Source of all values: a machine-learned model estimating the named method's output, not calculations or measurements. Some random noise has been added.

Applied to a dopant-vacancy complex of composition In4V in diamond-cubic Ge (Fd-3m) after capturing a single S interstitial, estimated HSE06 gives the incremental binding energy (separate cluster and interstitial minus the combined complex, all neutral) as about 3.9 eV.
Applied to a Ba_Ge-Mn_Si pair in zinc-blende SiGe (F4̄3m, no. 216, alloy in an ordered configuration), estimated HSE06 gives the binding energy for neutral pair from neutral constituents (positive means attraction) as about 2.2 eV.
Method: estimated HSE06; property: E_bind (neutral defects, isolated defects minus complex); structure: B on Al's site next to Te on As's site in zinc-blende AlAs (F-43m); value: about 1.0 eV.
The predicted segregation energy (final minus initial energy as the dopant leaves the semiconductor interior for the best interface site) for P on the Si sublattice at the boundary between SiGe(001) and a film of VSi2 (CrSi2 type) (remark: an idealized interface), using estimated r²SCAN, is -0.75 eV.
For reference, the estimated HSE06 E_bind (neutral defects, > 0 is attractive) for a scandium–tantalum defect pair (Sc_Hf–Ta_i) in orthorhombic HfO2 (Pca21) is 5.4 eV.
For the pair binding energy for neutral pair from neutral constituents (positive means attraction) for a defect pair of a W substitutional on Zn and a native Zn interstitial in zinc(II) selenide (ZnSe), the estimated HSE06 value is 1.0 eV.
System: a complex of one vacancy and four Be on adjoining lattice sites in silicon (Si) after capturing one F atom in an interstitial position; functional: estimated HSE06; trapping energy (energy released when the neutral cluster binds one more neutral interstitial): 3.19 eV.
In the case of Fe at an interstitial site added to a single Se2V defect in Si, the trapping energy (energy released when the neutral cluster binds one more neutral interstitial) from estimated HSE06 is 2.2 eV.
Within estimated r²SCAN, the interface segregation energy (referenced to the dopant inside the semiconductor, negative if the best interface site attracts it) for a single Mn interstitial at the interface between amorphous La0.9Ga0.1O1.5 and SiGe(001) (remark: an idealized interface; a learned potential made the glass) comes to 0.1 eV.
Method: estimated HSE06; property: Eb (neutral pair from neutral constituents, positive if bound); structure: In on Si's site next to N on Ge's site in zinc-blende SiGe (F-43m, an ordered alloy); value: 2.1 eV.
With the estimated r²SCAN functional, the relaxed work of separation (impurity left on the energetically preferred surface) for Pt(001)/corundum-type In2O3(0001) with C at 0.85 monolayer coverage between film and substrate (remark: not checked against measurements) works out to about 1.02 J m-2.
Note that the estimated HSE06 binding energy (isolated defects minus complex) for neutral defects for a substitutional La atom next to interstitial Cl in diamond cubic Si is 2.5 eV.
This section concerns Ga(010) deposited over F at 1.19 monolayer coverage on TaB(111) (remark: this method has passed no lab check, and failed one on pairs that react), whose work of separation in estimated r2SCAN+rVV10 is 1.3 J m-2.
With exchange and correlation described by estimated HSE06, the binding energy (isolated defects minus complex) for neutral pair from neutral constituents for the S interstitial adjacent to an Al substitutional in Ge is 0.6 eV.
System: the (C_Si–Ru_i) defect complex in zinc-blende Si0.5Ge0.5 (F-43m, alloy in an ordered configuration); functional: estimated HSE06; binding energy (positive if they attract) (between neutral defects): about 0.4 eV.
If estimated HSE06 is used for the Al4V cluster in Si with an interstitial S atom attached, the resulting neutral-interstitial binding energy is 6.1 eV.
